Surrogate-model predictions

Crystal  Functional  Remark  Work of separation [J/m²]
I-4 ZnGa2Te4(100) on Fd-3m ZnGa2O4(100)  ML-estimated r²SCAN+rVV10  -  1.13
Co2Si (100) [Pnma]/Zr3GeO8 (001) [I-42m] interface  ML-estimated r²SCAN+rVV10  this method failed a lab check: work of separation  2.02
TaNi2 (110) [I4/mmm]/Pt (111) [Fm-3m] interface  ML-estimated r²SCAN+rVV10  -  5.1
Cu3Al (100) [Pmmn]/Mg2Ge (111) [Fm-3m] interface  ML-estimated r²SCAN+rVV10  this method failed a lab check: work of separation  1.31